Output of a DFT surrogate for real and hypothetical materials (not simulated directly)

* rhombohedral Br8 Cd3 Li2 [R-3m], neutral bromine vacancy defect: ML-r2SCAN+rVV10 total magnetic moment difference (cell with one vacancy minus perfect cell) 0.975 μ_B